Estimates from a network trained on simulations for materials that may not exist (not simulated directly)

ML-r2SCAN+U run on rhombohedral Al4InO12Sc3 in R-3, No. 148 finished: mh = 3.6 mₑ
ML-r2SCAN run on monoclinic Ba3IrO6 in C2/m, No. 12 finished: mh = 3.6 mₑ
ML-r2SCAN+U+rVV10 run on monoclinic F4FeH12N3Nb2O6 in P21/m, No. 11 finished: mh = 7.0 mₑ
ML-r2SCAN+rVV10 run on triclinic AlCl6NaRb2 in P1, No. 1 finished: mh = 6.1 mₑ
ML-r2SCAN run on monoclinic ReSSe in C2/c, No. 15 finished: mh = 0.96 mₑ
ML-r2SCAN+rVV10 run on CsYCdTe3 in Cmcm finished: mh = 0.48 mₑ
ML-r2SCAN run on rhombohedral Ac4Bi3InS18Si3 in R3c, No. 161 finished: mh = 2.82 mₑ
ML-r2SCAN+U+rVV10 run on monoclinic N2Ni5O12Te4 in C2/c, No. 15 finished: mh = 5.2 mₑ
ML-r2SCAN run on orthorhombic Ba4CaN6Si2 in Fddd, No. 70 finished: mh = 1.84 mₑ
ML-r2SCAN+rVV10 run on triclinic Hf4Li3Ni3O24Te2V3 in P-1, No. 2 finished: mh = 9.5 mₑ
ML-r2SCAN run on CaLa2HfO6 in R3 finished: mh = 3.6 mₑ
ML-r2SCAN run on triclinic HfO28Si8TcY6 in P1, No. 1 finished: mh = 30.8 mₑ
ML-r2SCAN+rVV10 run on CsAlH4 in I41/a finished: mh = 3.5 mₑ
ML-r2SCAN run on monoclinic Al2B2CaO7 in C2, No. 5 finished: mh = 9.4 mₑ
ML-r2SCAN+rVV10 run on monoclinic C7H7ClCuCo in P21/c, No. 14 finished: mh = 11.0 mₑ
ML-r2SCAN+rVV10 run on CsTc3Te9Cl25 in C2/c finished: mh = 10.4 mₑ
ML-r2SCAN run on hexagonal CLaN6Sn4Y in P63mc, No. 186 finished: mh = 2.03 mₑ
ML-r2SCAN run on tetragonal H15C11 in I-42d, No. 122 finished: mh = 7.9 mₑ
ML-r2SCAN run on orthorhombic BiO10TaW2 in Amm2, No. 38 finished: mh = 2.16 mₑ
ML-r2SCAN run on phenakite-type Be2GeO4 finished: mh = 3.7 mₑ
ML-r2SCAN+rVV10 run on C6H5Ag2ClO5S in P21/c finished: mh = 3.6 mₑ
ML-r2SCAN run on triclinic F6LiSi in P-1, No. 2 finished: mh = 11.0 mₑ
ML-r2SCAN+rVV10 run on tetragonal BrCs2I5Sn in I4mm, No. 107 finished: mh = 0.89 mₑ
ML-r2SCAN, without spin-orbit coupling, averaged at 300 K, over all directions run on rhombohedral Pt2RhSc3Te3 in R32, No. 155 finished: avg. mh* = 0.41 mₑ
ML-HSE06 with spin-orbit coupling where it matters, averaged at 300 K run on FrCdGe2OsCl12 in P21/c finished: direction-averaged hole mass from HSE06 = 8.9 mₑ
ML-r2SCAN+rVV10 run on rhombohedral CaSe5Zn4 in R3m, No. 160 finished: mh = 1.16 mₑ
ML-r2SCAN+rVV10 run on monoclinic Sr(SH)2·2H2O in C2/m, No. 12 finished: mh = 2.16 mₑ
ML-r2SCAN run on BaZnAs2O7 in P-1 finished: mh = 6.6 mₑ
ML-r2SCAN+rVV10 run on orthorhombic ordered Cd0.5Mg0.5S in Pmn21, No. 31 finished: mh = 1.18 mₑ
ML-r2SCAN run on tetragonal AgNdOTe in P4/nmm, No. 129 finished: mh = 0.51 mₑ
ML-r2SCAN run on tetragonal Br2F11Rb in I4/mcm, No. 140 finished: mh = 11.3 mₑ
ML-HSE06 with spin-orbit coupling where it matters, averaged at 300 K run on orthorhombic BiBr5Tl2 in Pnma, No. 62, carriers: holes finished: direction-averaged hole mass from HSE06 = 1.61 mₑ